Estimates from a network trained on simulations for materials that may not exist (not calculations)

Compound; Symmetry; Functional; IR intensity summed over all modes [km/mol]
CdMnIrO6 (cadmium manganese iridium oxide); P-31c; ML-r²SCAN+U and HSE06; 10298
Sr2BiSbO6; C2/m; ML-DFT-r2SCAN; 9655
SrMnNi2F11; C2; ML-r²SCAN+U and HSE06; 4615
Al3FO4; Cc; ML-r²SCAN and HSE06; 5384